A fitted model's guesses for known or invented materials

At the ML-DFT-HSE06 level, the (001) surface of Tm2GeTe4 in P1 (from the bulk band edges) (remark: 4f levels left out) shows an IP of 5.19 eV.